Predictions of a model fitted to DFT.

With ML-r²SCAN, we obtain for ScCu₂Ga on a β-Ga₂O₃(001) substrate a γ_int of -1.23 J m⁻².

With ML-r²SCAN, we obtain for a neutral missing uranium atom (v_U) in U₂PrO₆ (P-3m1) (uranium chemical potential at its upper limit) a formation enthalpy of 6.93 eV.

With ML-r²SCAN, we obtain for PbBaCs₂F₆ (Fm-3m) an estimated Eg of 5.09 eV.

With ML-r²SCAN, we obtain for dilute-limit Mn incorporation in Ir (iridium) (Fm-3m) an E_sol relative to the pure solute element of -0.92 eV.

Calculations on the (110) surface of La4Ta4AgS15 (I212121) with ML-r²SCAN+D4 yield a vacuum work function of 4.54 eV.

With ML-RPBE, we obtain for the (10-13) surface of YNbNi6 (P-6m2) an Ead of N using RPBE of -0.81 eV.

With ML-HSE06 + spin-orbit coupling, we obtain for the junction between HgZnTe (Hg fraction 0.375) and MgSeTe (Te fraction 0.5625), (110) orientation, at the in-plane lattice constant of GaSb (remark: this method failed a lab check) a valence band offset Ev(Hg₀.₃₇₅Zn₀.₆₂₅Te) − Ev(MgSe₀.₄₃₇₅Te₀.₅₆₂₅) of 1.19 eV.

With ML-r²SCAN, we obtain for amorphous Fe–Co–B alloy (45 at.% Fe, 36 at.% Co and 19 at.% B) (remark: a learned potential made the glass) a formation energy E_f of 0.01 eV per atom.

Calculations on In₂SbP (P-4m2) with ML-HSEsol yield an electronic contribution to the dielectric constant of 11.8.

With ML-HSE06 with spin-orbit coupling where it matters, over all directions, we obtain for ZnIn2SiAs4 (I-42m) a conduction-band effective mass of 0.074 m_e.

With ML-r²SCAN+rVV10, we obtain for amorphous silicon barium magnesium oxynitride (Si₀.₇₉Ba₀.₁₄Mg₀.₀₇O₀.₆₄₈N₀.₇₆₁) (remark: a learned potential made the glass) a Young's modulus of 121 GPa.

Calculations on HoFe₅Si₃Pt₂ (C2/m) with ML-r²SCAN, from the Fermi surface yield a mean intraband plasma frequency of 2.88 eV.

Calculations on GaV (Cmcm) with ML-r²SCAN yield a ΔHf of -0.25 eV per atom.

Calculations on Ta₂CrBa₂KO₉ (P-3m1) with ML-HSE yield an estimated Eg of 3.79 eV.

With ML-r²SCAN, we obtain for Sr2HAs (P4/nmm) a ΔHf of -1.14 eV per atom.

Calculations on the (1 0 1) surface plane of MgCaGe (Pnma) (from the bulk band edges) with ML-HSE yield an IP of 2.84 eV.

Calculations on Bi₂Mg₄SbAs₅ (Cm) with ML-r²SCAN+rVV10 yield an incompressibility of 44.1 GPa.

Calculations on Rh₅Ti (P4/mmm) with ML-r²SCAN yield a rigidity modulus of 141 GPa.

Calculations on a-Si₀.₄₅Y₀.₃₁Zr₀.₂₄Ox with ML-r²SCAN (remark: a learned potential made the glass) yield a total dielectric constant (electronic + ionic) of 11.9.

Calculations on the junction between AlGaN (Al fraction 0.3125) and In₀.₃₇₅Al₀.₅₆₂₅Ga₀.₀₆₂₅N, (0001) orientation, at the in-plane lattice constant of AlN with ML-HSE06 + spin-orbit coupling (remark: this method failed a lab check) yield a valence band offset Ev(Al₀.₃₁₂₅Ga₀.₆₈₇₅N) − Ev(In₀.₃₇₅Al₀.₅₆₂₅Ga₀.₀₆₂₅N) of -0.43 eV.

With ML-r²SCAN, we obtain for the (1 0 0) surface plane of CaS (calcium monosulfide) (Fm-3m) an IP of 5.07 eV.

With ML-r²SCAN, we obtain for Cr₄AlCuS₈ (F-43m) (300 K) a κL (isotopically pure) of 15.6 W/mK.

Calculations on TaKN₂ (R3) with ML-r²SCAN yield an electronic contribution to the dielectric constant of 4.78.

With ML-r²SCAN+rVV10, we obtain for Cs₂SbCl₄F₂ (C2/m) a conduction-band effective mass of 4.8 m_e.

Calculations on Geᵢ migration in Ta₃Ge₄ (Cmcm) (path: the easiest) with ML-r²SCAN on a learned potential's paths yield a migration energy of 0.45 eV.

With ML-r²SCAN, we obtain for amorphous Sr83Cu17 (remark: a learned potential made the glass; the modulus is about 15% above a fully relaxed glass's) a Young's modulus of 17.0 GPa.

With ML-r²SCAN+rVV10 with HSE06 band edges, we obtain for Pm-3n V3Sb(100) on R-3m NiI2(0001) (remark: this method failed a lab check) a φBn of 0.81 eV.

With ML-HSE, we obtain for selenium on the phosphorus site (Se_P) in In₅Ba₂P₅ (Pnma) (remark: further charges may be stable) a (+/0) thermodynamic transition level above the valence band edge of 0.85 eV.

Calculations on WB₂ on a Si(110) substrate with ML-r²SCAN yield a γ_int of 1.50 J m⁻².

Calculations on an AuAl₂(111) contact to single-layer GaSe with ML-r²SCAN+rVV10 with HSE06 band edges (remark: this method failed a lab check) yield a φBn of 0.74 eV.

With ML-r²SCAN+U, we obtain for PtMgF₆ (R-3) (remark: without LO-TO splitting) a highest-frequency Γ mode without LO–TO splitting of 626 cm-1.

With ML-r²SCAN, we obtain for the (0001) surface plane of Ta₄Ca₃N₈ (R-3m) a vacuum work function of 2.88 eV.